Values estimated by a neural network for possibly hypothetical materials:

Within ML-r2SCAN meta-GGA, Sc3ZnN (Cmmm) is found to have an electron-phonon resistivity at 300 K of 77 micro-ohm cm.

The (210) face of Ga₂NbTa₃C (Fd3̄m, No. 227) was studied in ML-r2SCAN meta-GGA, where its carbon adsorption energy calculated with the r²SCAN functional equals 0.64 eV.

Within ML-r2SCAN meta-GGA, an amorphous SiO₂–HfO₂ dielectric stack incorporating a layer of Be–Ge–O with cation fractions of 75% Be and 25% Ge (remark: a learned potential made the glass; this method failed a lab check; the HfO2 is largely crystalline) is found to have a change in threshold voltage of 0.133 V.

Within ML-r2SCAN+U, CaMo₃In₄O₁₂ (P1, No. 1) is found to have a hole effective mass mh* of 3.7 m_e.